# Learned estimates of DFT results for possibly hypothetical materials

According to ML-r2SCAN, the (110) surface of ScAgHfTe4 (space group P4122) has a specific surface energy of 0.4 J m-2.

According to ML-r2SCAN, tetragonal Zr$_2$MnSi$_2$ (space group P4/mbm, tetragonal) has an estimated band gap E$_g$ of 0.0 eV.